Surrogate-model predictions

α-tin monoxide, Be on the Sn site next to vanadium at an interstitial site / ML-predicted HSE06 hybrid DFT / binding energy (Be_Sn′ + vanadium_i^•• ⇌ (Be_Sn–vanadium_i)^•, > 0 is attractive): 2.41 eV
beta-Ga2O3 (C2/m), substitutional Nb on the Ga site and the W_Ga substitutional defect on neighbouring sites / ML-estimated HSE06 / complex binding energy for total charge +2: -0.25 eV
HfO2 (Pca21), K_Hf-Cu_i complex / ML-estimated HSE06 / neutral binding energy: 5.93 eV
wurtzite GaN, Zr on the Ga site next to an extra, interstitial Ga atom / ML-estimated HSE06 / complex binding energy for total charge +2: -0.03 eV
bixbyite In2O3 (Ia-3), substitutional Be on the In sublattice paired with Mg replacing an In atom / surrogate HSE06 / binding energy (positive if they attract) (Be_In(+1) + Mg_In(+1) → Be_In–Mg_In(+2)): 0.83 eV
cubic BAs (F-43m), In on B's site next to interstitial vanadium (V, which isn't a vacancy) / ML-estimated HSE / binding energy (neutral defects, isolated defects minus complex): 0.2 eV
α-quartz SiO2, Cu-on-Si substitution as a nearest neighbour of the Mg-on-Si substitution / estimated HSE06 / E_B (neutral): 2.82 eV
rhombohedral LaAlO3, indium replacing a lanthanum atom beside calcium at an aluminum site / estimated HSE06 / binding energy of the complex formed via Ca_Al(+2) + In_La(0) → Ca_Al–In_La(+2): 0.71 eV
cubic Y2O3, nearest-neighbour configuration of the S_O substitutional defect and the N-on-O substitution / ML-HSE06 / pair binding energy at total charge +5: 0.57 eV
monoclinic ZrO2 (P21/c), Sn_Zr-V_Zr complex / ML-predicted HSE06 / binding energy associated with Sn_Zr(0) + v_Zr(-1) → Sn_Zr–v_Zr(-1): 0.26 eV
rock-salt MgO, nearest-neighbour configuration of an interstitial Cr atom and In at a site normally held by Mg / surrogate HSE06 / energy released by the reaction In_Mg(+1) + Cr_i(+1) → In_Mg–Cr_i(+2): -0.43 eV
β-Si3N4, carbon atom at an interstitial site beside a titanium atom occupying a silicon site / ML-predicted HSE06 / binding energy of the pair in charge state -2: 1.1 eV
3C-SiC, Zn_C substitutional defect next to C occupying one Si site / ML-HSE06 / charge-conserving binding energy for C_Si(0) + Zn_C(0) → C_Si–Zn_C(0): 2.15 eV
fluorite CaF2, single W atom replacing Ca directly beside La occupying one Ca site / ML-estimated HSE06 / fixed-charge binding energy (q = +1): 0.26 eV
bulk 2H-WS2, nearest-neighbor pair of a Fe_i interstitial and an extra, interstitial Co atom / estimated HSE06 / complex binding energy for total charge +2: -0.35 eV
InGaZnO4 (P2/m), 1NN complex of Ba on the Zn sublattice with S substituting for O, an ordered alloy / surrogate HSE06 / charge-neutral pair binding energy: 0.14 eV
zinc-blende GaAs, extra K atom between lattice sites as a nearest neighbour of substitutional B on the Ga site / ML-estimated HSE06 / binding energy (positive if they attract) (between neutral defects): -0.06 eV
theta-Al2O3, interstitial F beside Ca in place of one Al atom / estimated HSE06 / neutral complex dissociation energy: 1.34 eV
2H-MoS2 (P63/mmc), Al on Mo's site next to Nb on Mo's site / estimated HSE06 / binding energy (positive if they attract) (Al_Mo(-2) + Nb_Mo(-1) → Al_Mo–Nb_Mo(-3)): -0.85 eV
antiferrodistortive SrTiO3, C_O-V_Sr complex / estimated HSE06 / stabilization energy of the pair in C_O(+6) + v_Sr(-2) → C_O–v_Sr(+4): 1.73 eV
hexagonal La2O3 (P-3m1), Ga-on-La substitution next to Al on the La sublattice / estimated HSE06 / binding energy (positive if they attract) (Al_La(0) + Ga_La(-2) → Al_La–Ga_La(-2)): 0.27 eV
zinc-blende SiGe, complex of one C atom in an interstitial position and a single C atom replacing Ge at nearest-neighbour separation, an ordered alloy / ML-estimated HSE06 / reaction energy gain for C_Ge(0) + C_i(+1) → C_Ge–C_i(+1): 1.33 eV
zinc-blende InP, C_In substitutional defect next to a vacant P site / ML-estimated HSE06 / binding energy (positive if they attract) (between neutral defects): 1.6 eV
rutile SnO2, Cd_Sn substitution paired with the Sn vacancy / ML-estimated HSE06 / binding energy (Fermi level at the valence band's top): 2.17 eV
diamond cubic Si, Fe_i defect with interstitial Fe as its nearest neighbour / ML-HSE06 / complex binding energy with E_F at the valence band's top: 0 eV
B4 ZnO, complex of B occupying one Zn site and the Be-on-Zn substitution at nearest-neighbour separation / ML-HSE06 / binding energy for all-neutral constituents: 0.03 eV
2H-WSe2 (P63/mmc), Al_W-P_Se pair / ML-HSE06 / pair binding energy at total charge -2: -0.34 eV
diamond-cubic Ge, N-on-Ge substitution with the Li_Ge substitutional defect as its nearest neighbour / ML-HSE06 / reaction energy gain for Li_Ge(-1) + N_Ge(+1) → Li_Ge–N_Ge(0): 1.92 eV
HfZrO4 (Pc), K on Zr's site next to O on Zr's site, an ordered alloy / surrogate HSE06 / fixed-charge binding energy for K_Zr(-3) + O_Zr(-1) → K_Zr–O_Zr(-4): 0.93 eV
w-AlN, single Li atom replacing Al in the first coordination shell of a single K interstitial / ML-HSE06 / binding energy (Fermi level at the valence band's top): 0.47 eV
fluorite CeO2, oxygen vacancy paired with a carbon atom at an interstitial site / estimated HSE06 / defect-pair binding energy for v_O(0) + C_i(-1) → v_O–C_i(-1): 1.63 eV
hafnon, HfSiO4, first-neighbour pair formed by substitutional P on the Si site and Mn on the Hf sublattice / ML-HSE06 / binding energy (positive if they attract) (Mn_Hf(-1) + P_Si(+1) → Mn_Hf–P_Si(0)): 0.56 eV